README: all listed values are machine-learned estimates of what the stated method would give and should not be cited as calculations or measurements. Some random noise has been added.

Entry for the Ag(111)/rutile-type GeO<sub>2</sub>(101) junction incorporating a sheet density of 1.3e15 oxygen atoms per cm² (remark: not checked against measurements): estimated r2SCAN relaxed separation work = about 0.4 J/m^2.
Within estimated r2SCAN, the relaxed film-substrate work of separation for a film of Sn(100) on B-terminated ScB<sub>2</sub>(11-21) with 5.7 atoms/nm² of chlorine at the interface (remark: not checked against measurements) comes to 0.4 J/m^2.
In this work, the impurity-modified work of separation for Mo(110)/Nb<sub>2</sub>O<sub>5</sub>(111) with phosphorus at an areal density of 9.9 nm^-2 between film and substrate (remark: this method failed a lab check: a work of adhesion's change between two substrates) at the estimated r2SCAN+rVV10 level is 0.69 J/m^2.
Estimated r2SCAN+rVV10 | the interface between Ru(0001) and Ga-terminated Ti<sub>2</sub>GaC(0001) containing 8.8 atoms/nm² of hydrogen (remark: this method has passed no lab check, and failed one on pairs that react) | relaxed interfacial work of separation | 3.30 J/m^2
The predicted relaxed adhesion energy (work per area to split the interface, minimized over which surface keeps the impurity) for an interface holding 13.4 atoms of boron per square nanometre between Pt(001) and Pd-terminated PdCoO<sub>2</sub>(0001) (remark: this method has passed no lab check, and failed one on pairs that react), using estimated r2SCAN+rVV10, is 4.3 J/m^2.
With exchange and correlation described by estimated r2SCAN, the relaxed work of separation for a layer of TiN(001) on a substrate of PtSi(111) with 3.8e14 atoms/cm² of sulfur sandwiched between them (remark: not checked against measurements) is 0.4 J/m^2.
Within estimated r2SCAN, the relaxed separation work for the Rh(111)-on-LiTaO<sub>3</sub>(10-10) interface carrying hydrogen at a coverage of 0.12 ML (remark: not checked against measurements) comes to 0.8 J/m^2.
Our estimated r2SCAN+rVV10 estimate of the interfacial work of separation (both surfaces relaxed, impurity retained by the one that binds it more strongly) for the In(101)/NbB(010) boundary decorated with oxygen at 1/4 monolayer coverage (remark: this method has passed no lab check, and failed one on pairs that react) is 2.5 J/m^2.
What does estimated r2SCAN+rVV10 give for the relaxed adhesion energy (work per area to split the interface, minimized over which surface keeps the impurity) of a layer of Sc(0001) on a substrate of TiSi-terminated Ti<sub>5</sub>Si<sub>3</sub>(0001) with fluorine at 0.31 monolayer coverage sandwiched between them (remark: this method has passed no lab check, and failed one on pairs that react)? 2.6 J/m^2.
For MgB-terminated MgB<sub>2</sub>(10-14) covered first with fluorine at 11.7 atoms per nm² and then with Bi(0001) (remark: not checked against measurements), we find the estimated r2SCAN relaxed adhesion energy (work per area to split the interface, minimized over which surface keeps the impurity) to be about 0.1 J/m^2.
With exchange and correlation described by estimated r2SCAN, the relaxed work of separation (impurity left on the energetically preferred surface) for Al(111) in contact with VB(101) across an interface containing 4.4 atoms/nm² of fluorine (remark: not checked against measurements) is 2.3 J/m^2.
For reference, the estimated r2SCAN relaxed adhesion energy (work per area to split the interface, minimized over which surface keeps the impurity) for Ni(111) deposited over a sheet density of 3.3e14 hydrogen atoms per cm² on KTaO<sub>3</sub>(110) (remark: not checked against measurements) is about 0.44 J/m^2.
According to estimated r2SCAN+rVV10, the relaxed separation energy per unit area for a layer of Pd(111) on a substrate of RuO<sub>2</sub>(100) with an amount of fluorine equivalent to 0.80 ML sandwiched between them (remark: this method has passed no lab check, and failed one on pairs that react) equals 1.8 J/m^2.
Note that the estimated r2SCAN interfacial work of separation (both surfaces relaxed, impurity retained by the one that binds it more strongly) for Pt(001)/β-silicon nitride-type Si<sub>3</sub>N<sub>4</sub>(0001) with 10.0 sulfur atoms per square nanometre between film and substrate (remark: not checked against measurements) is 0.2 J/m^2.
Density functional theory with estimated r2SCAN+rVV10 puts the impurity-modified work of separation for V-terminated SrVO<sub>3</sub>(001) covered first with a sheet density of 9.1e14 zirconium atoms per cm² and then with Mo(110) (remark: this method has passed no lab check, and failed one on pairs that react) at 3.4 J/m^2.
The estimated r2SCAN data give the film-substrate work of separation (including relaxation, with the impurity remaining on the surface where it is more stable) for NiAl(110) deposited over hydrogen impurities at 2.3e14 cm⁻² on ZrC(001) (remark: not checked against measurements) as 1.73 J/m^2.
For a system consisting of the W(110)/B-terminated Mo<sub>2</sub>B(001) stack with 6.5e14 atoms/cm² of chromium between the layers (remark: this method has passed no lab check, and failed one on pairs that react), the estimated r2SCAN+rVV10 relaxed work of separation (impurity left on the energetically preferred surface) is 4.4 J/m^2.
The entry for La<sub>2</sub>O<sub>3</sub>(0001) covered first with a sheet density of 4.3e14 hydrogen atoms per cm² and then with Pt(111) (remark: not checked against measurements) records the estimated r2SCAN work of separation (relaxed separated slabs minus the joined interface, per unit area, with the impurity on its preferred side) as 0.8 J/m^2.
